{"formula": "Y2Zn2Al", "sg": "Immm", "xc": "ML-r2SCAN", "Poisson ratio": 0.253}
{"formula": "KBi2CuSe4", "sg": "Cmc2_1, #36", "xc": "ML-r2SCAN", "Poisson ratio": 0.273}